interface of AgNbO<sub>3</sub> with AgSbO<sub>3</sub> on NdGaO<sub>3</sub>(001) by an ML model of a dielectric-dependent hybrid+SOC (remark: this method failed a lab check) → conduction band lineup (AgSbO<sub>3</sub> measured from AgNbO<sub>3</sub>) -1.33 eV
interface of β-AlIn<sub>x</sub>Ga<sub>1−x</sub>O<sub>3</sub> (x = 0.25) with β-AlGaO<sub>3</sub> on β-Al<sub>0.75</sub>Ga<sub>1.25</sub>O<sub>3</sub>(010) by an ML model of a dielectric-dependent hybrid+SOC (remark: this method failed a lab check) → conduction band lineup (β-AlGaO<sub>3</sub> measured from β-AlIn<sub>0.25</sub>Ga<sub>0.75</sub>O<sub>3</sub>) 0.54 eV